Surrogate-model predictions

Pbcn V2C(110) on P4/nmm LaCuOSe(100) was studied in surrogate r²SCAN+rVV10 (remark: this method failed a lab check: work of separation), where its interface separation energy equals 2.4 J/m^2. Within surrogate r²SCAN+rVV10, fcc nickel (110)/rhombohedral trinickel diselenide (10-11) is found to have an interface separation energy of 2.5 J/m^2. Within surrogate r²SCAN+rVV10, tetragonal Pd4Se (100)/cubic lithium bromide (100) (remark: this method failed a lab check: work of separation) is found to have an interface separation energy of 0.8 J/m^2. Amm2 BaTiO3(100) on P42/nmc ZrO2(001) was studied in surrogate r²SCAN+rVV10, where its interface separation energy equals 1.7 J/m^2. P6/mmm ZrB2(0001) on P6/mmm LaZn5(0001) was studied in surrogate r²SCAN+rVV10, where its interface separation energy equals 4 J/m^2. P-3m1 TiTe2(0001) on Pm-3m TmMg(100) was studied in surrogate r²SCAN+rVV10, where its interface separation energy equals 2 J/m^2. Within surrogate r²SCAN+rVV10, AlB2-type yttrium disilicide (11-20)/cubic antiperovskite Ca3PN (100) (remark: this method failed a lab check: work of separation) is found to have an interface separation energy of 1.4 J/m^2. Within surrogate r²SCAN+rVV10, P21/c NdSe2(100) on Pa-3 PtAs2(100) is found to have an interface separation energy of 1 J/m^2.